These calculated values have been blurred a little, so none is exact

Within approximate DFT-HSE06, Ga incorporated on the Si sublattice complexed with Ti incorporated on the Si sublattice in 4H-SiC is found to have an E<sub>bind</sub> (neutral defects, positive means attraction) of -0.58 eV.
Al incorporated on the Hf sublattice complexed with Lu incorporated on the Hf sublattice in monoclinic HfO<sub>2</sub> was studied in approximate DFT-HSE06 (remark: the host may rearrange around Al_Hf–Lu_Hf(+1); a lower state of Al_Hf–Lu_Hf(+1) may be missing; the host may rearrange around Al_Hf(+1)), where its E<sub>bind</sub> (Al<sub>Hf</sub>[+] + Lu<sub>Hf</sub>[0] ⇌ (Al<sub>Hf</sub>-Lu<sub>Hf</sub>)[+], positive means attraction) equals 1.96 eV.
Ta on Sn's site next to a vacancy of O in rutile SnO2 (space group P42/mnm) was studied in approximate DFT-HSE06, where its E<sub>bind</sub> (neutral defects, positive means attraction) equals -0.32 eV.
Ge incorporated on the Y sublattice complexed with Zr incorporated on the Y sublattice in cubic Y<sub>2</sub>O<sub>3</sub> was studied in approximate DFT-HSE06 (remark: some electrons of Ge_Y(-2) may be the host's own), where its E<sub>bind</sub> (Ge<sub>Y</sub>[2-] + Zr<sub>Y</sub>[0] ⇌ (Ge<sub>Y</sub>-Zr<sub>Y</sub>)[2-], positive means attraction) equals 1.18 eV.
Within approximate DFT-HSE06, B on a lattice site complexed with Ge on a lattice site in diamond (C) is found to have an E<sub>bind</sub> (B<sub>C</sub>[-] + Ge<sub>C</sub>[0] ⇌ (B<sub>C</sub>-Ge<sub>C</sub>)[-], positive means attraction) of -1.63 eV.
Within approximate DFT-HSE06, Al incorporated on the Si sublattice complexed with N incorporated on the O sublattice in HfSiO<sub>4</sub> (space group #141) is found to have an E<sub>bind</sub> (neutral defects, positive means attraction) of 0.8 eV.
F incorporated on the O sublattice complexed with K incorporated on the Sn sublattice in α-SnO (space group #129) was studied in approximate DFT-HSE06, where its E<sub>bind</sub> (F<sub>O</sub>[+] + K<sub>Sn</sub>[-] ⇌ (F<sub>O</sub>-K<sub>Sn</sub>)[0], positive means attraction) equals 0.22 eV.
Within approximate DFT-HSE06, F incorporated on the S sublattice complexed with Se incorporated on the S sublattice in 2H-MoS<sub>2</sub> is found to have an E<sub>bind</sub> (F<sub>S</sub>[+] + Se<sub>S</sub>[0] ⇌ (F<sub>S</sub>-Se<sub>S</sub>)[+], positive means attraction) of 0.39 eV.
Si on Ga's site next to Te on As's site in zinc-blende GaAs (space group F-43m) was studied in approximate DFT-HSE06, where its E<sub>bind</sub> (Si<sub>Ga</sub>[+] + Te<sub>As</sub>[+] ⇌ (Si<sub>Ga</sub>-Te<sub>As</sub>)[2+], positive means attraction) equals -0.5 eV.
Within approximate DFT-HSE06, C incorporated on the B sublattice complexed with H in an interstitial position in c-BN is found to have an E<sub>bind</sub> (neutral defects, positive means attraction) of 4.08 eV.
B incorporated on the Si sublattice complexed with Ga incorporated on the Si sublattice in alpha-quartz SiO<sub>2</sub> (space group #154) was studied in approximate DFT-HSE06, where its E<sub>bind</sub> (B<sub>Si</sub>[0] + Ga<sub>Si</sub>[-] ⇌ (B<sub>Si</sub>-Ga<sub>Si</sub>)[-], positive means attraction) equals 1.13 eV.
Within approximate DFT-HSE06, N incorporated on the O sublattice complexed with an O-site vacancy in α-quartz GeO<sub>2</sub> (space group #152) (remark: N_O–v_O(+1) has rearranged away from the named sites) is found to have an E<sub>bind</sub> (N<sub>O</sub>[0] + V<sub>O</sub>[+] ⇌ (N<sub>O</sub>-V<sub>O</sub>)[+], positive means attraction) of 2.44 eV.